Estimates, from a fitted model

# ML-estimated band gap energy [eV]; ML-estimated bulk modulus [GPa]; ML-estimated Debye temperature [K]; ML-estimated highest optical phonon frequency [cm^-1]
Li4Ge0.8Si0.2O4: 6.22, 80, 660, 853
AlTl2SiAgS5: 2.43, 29, 179, 628
Tb1.9Ho0.1O3: 4.64, 150, 388, 603
Ce4Zr4N6O5: 1.79, 170, 447, 675
Cu3N4Nd2O20Ti2: 2.44, 71, 385, 1394
Y2Ga4O9: 4.86, 180, 579, 764
Tl0.9In0.8Sn0.2Te2: 0.78, 20, 135, 181
EuCu2Ge0.25Sn0.75Se4: 1.56, 47, 206, 258
Ba2Co0.05Mn0.95As2: 0.78, 37, 203, 251
Na2Eu2Gd2O7: 3.35, 100, 358, 593
Nb(FO3)3: 3.18, 14, 242, 1290
As3Li3MnSr: 0.65, 42, 291, 388
P2PtSe6: 1.22, 26, 175, 428
Cu0.11Zn0.89SeO3: 3.34, 49, 318, 855
Sr3Zr5SeN8: 2.06, 140, 476, 704
KEuZrSe3: 1.09, 40, 204, 225